Approximate values from a learned model for real and hypothetical materials (not first-principles results)

Fm-3m TiN(100) on Pm-3m LaZn(110), fit 3
functional: ML-r2SCAN+rVV10
remark: this method failed a lab check
work of separation: 1.60 J/m²

MgMnGe [P4/nmm], neutral Mg vacancy, Mg-rich
functional: ML-r²SCAN
defect formation energy: 1.56 eV

C17H17N3O [P2_1]
functional: ML-DD-RSH-CAM with spin-orbit coupling
estimated band gap: 5.59 eV

film of rhombohedral KLuS2(10-14) on kesterite-type Cu2ZnSnS4(001), coincidence cell 2
functional: ML-r2SCAN+rVV10 with HSE06 band edges
valence offset (film less substrate): -0.92 eV

LaAlO3 (lanthanum aluminate) [Pnma], oxygen vacancy hopping, ion charge: -2, path: the easiest
functional: ML-HSE06 on a learned potential's paths
migration barrier: 0.45 eV

Y6RhZn [P-31c], yttrium vacancy hopping, path: the easiest
functional: ML-r2SCAN on a learned potential's paths
migration barrier: 0.56 eV

Mg0.5625Zn0.4375Se/InP on InP(001)
functional: ML-HSE06 with spin–orbit coupling
remark: this method failed a lab check
hole barrier from the first layer into the second: -0.87 eV

γ-nickel, (111) surface
functional: an ML model of the study of adsorption in HSE06 (starting from r2SCAN's structures)
adsorption energy of S by HSE06: -1.81 eV

LaMnF6 [P2_1/m]
functional: ML-r2SCAN+U
shear modulus: 28.6 GPa

Zr3Mn [Fm-3m]
functional: ML-r²SCAN
energy of formation: 0.06 eV per atom

Mn4Co2RuAu [C2/m]
functional: ML-r²SCAN
plasma frequency: 2.94 eV

Ca0.5Ba0.5HfO3/NaNbO3 on LaScO3(001)
functional: an ML model of a dielectric-dependent hybrid with spin–orbit coupling
remark: this method failed a lab check
electron barrier from the first layer into the second: -2.39 eV

Bi4CdTe7 [I-42d]
functional: ML-HSEsol
estimated band gap: 0.74 eV

film of cubic CoSi(110) on D0a Cu3Al(021)
functional: ML-r2SCAN+rVV10
remark: this method failed a lab check
work of separation: 2.96 J/m²

SrCuSi [Pnma], (001) surface
functional: ML-r²SCAN
work function: 2.21 eV

Mn3Zr on top of amorphous SiO2
functional: ML-r²SCAN
remark: a learned potential made the glass
unrelaxed work of separation: 2.26 J/m²

bcc tungsten, Cu as a dilute alloying solute
functional: ML-r²SCAN
heat of solution from its element: 1.63 eV

Rb3In2Ga4Ag3Te4Se8 [Cm]
functional: ML-r2SCAN+rVV10
mean lattice thermal conductivity with one isotope of each element at 300 K by the Boltzmann equation in r2SCAN: 0.37 W/(m K)

Sr4Zr3O10 [Fmm2]
functional: ML-r²SCAN
mean lattice thermal conductivity with one isotope of each element at 300 K by the Boltzmann equation in r2SCAN: 1.81 W/(m K)

NbNi6GePt4 [I-4]
functional: ML-r²SCAN
plasma frequency: 2.67 eV

Y2O3 (yttrium oxide) [Pnma], carbon substitutional on oxygen
functional: ML-DD-RSH-CAM
remark: further charges may be stable
transition level above valence band (+1/0): 3.74 eV

SrPdIn [P-62m]
functional: ML-PBEsol
estimated band gap: 0.00 eV

Cu6Ge4PdPt2S3 [P-4m2]
functional: ML-r²SCAN
plasma frequency: 3.85 eV

K0.5Na0.5Ta0.25Nb0.75O3/LaY0.5Al0.5O3 on SrSnO3(001)
functional: an ML model of a dielectric-dependent hybrid with spin–orbit coupling
remark: this method failed a lab check
electron barrier from the first layer into the second: 3.42 eV

glassy GeSbSe (atomic ratio Ge:Sb:Se = 12:21:67)
functional: an ML model of a learned potential
density: 4.68 g/cm³

Ga0.5In0.5As/AlSb0.3125As0.6875 on InP(001)
functional: ML-HSE06 with spin–orbit coupling
remark: this method failed a lab check
hole barrier from the first layer into the second: 0.13 eV

Ni15SnSb4 [P4/mmm], (111) surface
functional: ML-r²SCAN
surface energy: 1.51 J/m²

In2SnS4 [Pnma], (210) surface
functional: ML-r²SCAN
surface energy: 0.29 J/m²

Zn0.375Cd0.625Se/Al0.5Ga0.5As0.4375Sb0.5625 on In0.125Al0.8125Ga0.0625As0.5Sb0.5(001)
functional: ML-HSE06 with spin–orbit coupling
remark: this method failed a lab check
hole barrier from the first layer into the second: -1.11 eV

YMg2Rh9 [P6_3/mmc], (10-10) surface
functional: ML-r²SCAN
work function: 4.16 eV

KPt2Se3 [R-3m]
functional: ML-r2SCAN+rVV10
energy of formation: -0.73 eV per atom

TlGeF3 [R3m], (11-20) surface
functional: ML-r2SCAN+rVV10
ionization potential: 6.17 eV